Approximate values from a learned model for possibly hypothetical materials

formula; theory; remark; mass density (ρ) [g/cm3]
a-La11Se89; ML-r2SCAN+rVV10; a learned potential made the glass; 4.61
amorphous Te46Pb25Al17La12 oxide; ML-r2SCAN+rVV10; a learned potential made the glass; 6.01